formula, method, remark, separation energy per unit area [J/m²]
stack of two SbOI monolayers, ML-r²SCAN+rVV10, this method failed a lab check, 0.255
stack of two PdPS monolayers, ML-r²SCAN+rVV10, this method failed a lab check, 0.440